Estimates, from a fitted model

Columns: ML-estimated fundamental gap [eV]; ML-estimated energy of formation [eV per atom]; ML-estimated highest Raman-active frequency [cm⁻¹]
Ba$_{3}$P$_{3}$ClS$_{10}$: 3.58 -1.3 620
AgS$_{2}$Tl: 1.31 -0.19 314
Cs$_{13}$As$_{4}$N$_{10}$Cl$_{3}$: 2.51 -0.67 1021
K3TmNi4O12: 0.84 -1.5 710
Sr3Bi1.04Sb0.02N0.97O0.05: 0.87 -1.1 274
orthorhombic CeGdS$_{3}$ (Pnma): 1.31 -2.4 309
Pb$_{0.9}$Ag$_{0.1}$Se: 0.39 -0.47 119
Gd$_{3}$InS$_{6}$: 1.92 -1.9 347